{"compound": "rhombohedral lanthanum bismuth nitride (La2BiN)", "space_group": "R-3m, No. 166", "system": "V_N^{×} defect, N-rich", "method": "ML-r2SCAN", "defect formation enthalpy ΔHf [eV]": 3.44}
{"compound": "triclinic C6H6LaNO8S", "space_group": "P-1, No. 2", "system": "V_O^{×} defect, O-rich", "method": "ML-r2SCAN", "defect formation enthalpy ΔHf [eV]": 2.75}
{"compound": "orthorhombic Zr6TiBe2In3Ir6", "space_group": "Amm2, No. 38", "system": "V_Be^{×} defect, Be-rich", "method": "ML-r2SCAN", "defect formation enthalpy ΔHf [eV]": 1.59}
{"compound": "orthorhombic TaSeS", "space_group": "Pnma, No. 62", "system": "V_S^{×} defect, S-rich", "method": "ML-r2SCAN+rVV10", "defect formation enthalpy ΔHf [eV]": 3.09}
{"compound": "orthorhombic Ac3Dy2Ti2Cu3S5", "space_group": "Pnma, No. 62", "system": "V_Cu^{×} defect, Cu-rich", "method": "ML-r2SCAN", "defect formation enthalpy ΔHf [eV]": 0.51}
{"compound": "orthorhombic NbSbS4", "space_group": "Cmm2, No. 35", "system": "V_Sb^{×} defect, Sb-rich", "method": "ML-r2SCAN+rVV10", "defect formation enthalpy ΔHf [eV]": 2.13}
{"compound": "trigonal cesium mercury aluminum selenide (CsHg2AlSe4)", "space_group": "P3121, No. 152", "system": "V_Al^{×} defect, Al-rich", "method": "ML-r2SCAN+rVV10", "defect formation enthalpy ΔHf [eV]": 4.62}
{"compound": "orthorhombic Ta17SbN30", "space_group": "Amm2, No. 38", "system": "V_N^{×} defect, N-rich", "method": "ML-r2SCAN", "defect formation enthalpy ΔHf [eV]": 0.86}
{"compound": "monoclinic aluminum silicide (AlSi)", "space_group": "P2/c, No. 13", "system": "V_Si^{×} defect, Si-rich", "method": "ML-r2SCAN", "defect formation enthalpy ΔHf [eV]": 1.54}
{"compound": "monoclinic bismuth magnesium oxide (Bi2Mg3O6)", "space_group": "C2/m, No. 12", "system": "V_Mg^{×} defect, Mg-rich", "method": "ML-r2SCAN", "defect formation enthalpy ΔHf [eV]": 8.09}
{"compound": "Ce3Pd4H12", "space_group": "Im-3m", "system": "neutral Pd vacancy, Pd-rich", "method": "ML-r2SCAN", "defect formation enthalpy ΔHf [eV]": 1.02}
{"compound": "monoclinic Co2DySbS6", "space_group": "P21/c, No. 14", "system": "V_S^{×} defect, S-rich", "method": "ML-r2SCAN", "defect formation enthalpy ΔHf [eV]": 1.43}
{"compound": "monoclinic lanthanum cobalt palladium oxide (La2CoPdO6)", "space_group": "P21/c, No. 14", "system": "V_O^{×} defect, O-rich", "method": "ML-r2SCAN+U", "defect formation enthalpy ΔHf [eV]": 2.74}
{"compound": "tetragonal nickel indium sulfide (NiInS2)", "space_group": "I-42d, No. 122", "system": "V_S^{×} defect, S-rich", "method": "ML-r2SCAN", "defect formation enthalpy ΔHf [eV]": 2.41}
{"compound": "tetragonal manganese indium chromium sulfide (MnInCrS4)", "space_group": "P4122, No. 91", "system": "V_S^{×} defect, S-rich", "method": "ML-r2SCAN", "defect formation enthalpy ΔHf [eV]": 2.78}
{"compound": "monoclinic yttrium zinc tantalum nitride (Y2Zn2TaN5)", "space_group": "Pm, No. 6", "system": "V_N^{×} defect, N-rich", "method": "ML-r2SCAN", "defect formation enthalpy ΔHf [eV]": 2.20}
{"compound": "monoclinic Ag2MgGeSe4", "space_group": "Pc, No. 7", "system": "V_Ge^{×} defect, Ge-rich", "method": "ML-r2SCAN", "defect formation enthalpy ΔHf [eV]": 3.35}
{"compound": "KSb3O5", "space_group": "P21/c", "system": "neutral O vacancy, O-rich", "method": "ML-r2SCAN+rVV10", "defect formation enthalpy ΔHf [eV]": 3.47}
{"compound": "HfHoAs2", "space_group": "I41/amd", "system": "neutral As vacancy, As-rich", "method": "ML-r2SCAN", "defect formation enthalpy ΔHf [eV]": 3.93}
{"compound": "La12Nb4As5Pt2Se7", "space_group": "C2/m", "system": "neutral As vacancy, As-rich", "method": "ML-r2SCAN+rVV10", "defect formation enthalpy ΔHf [eV]": 4.24}
{"compound": "orthorhombic copper scandium titanium sulfide (CuScTiS4)", "space_group": "Imma, No. 74", "system": "V_Cu^{×} defect, Cu-rich", "method": "ML-r2SCAN+rVV10", "defect formation enthalpy ΔHf [eV]": 0.95}
{"compound": "tetragonal lithium tin telluride (Li4SnTe5)", "space_group": "I4/m, No. 87", "system": "V_Li^{×} defect, Li-rich", "method": "ML-r2SCAN+rVV10", "defect formation enthalpy ΔHf [eV]": 2.31}
{"compound": "trigonal gallium titanium nitride (GaTi3N4)", "space_group": "P3m1, No. 156", "system": "V_N^{×} defect, N-rich", "method": "ML-r2SCAN", "defect formation enthalpy ΔHf [eV]": 1.83}
{"compound": "triclinic Cu4ReHgBr4Cl6", "space_group": "P-1, No. 2", "system": "V_Hg^{×} defect, Hg-rich", "method": "ML-r2SCAN+rVV10", "defect formation enthalpy ΔHf [eV]": 0.94}